By comparison, the ML-estimated lattice thermal conductivity of LuRhSb is 9.7 W/(m K).
By comparison, the ML-estimated lattice thermal conductivity of AgIn0.13Al0.87Te2 is 0.76 W/(m K).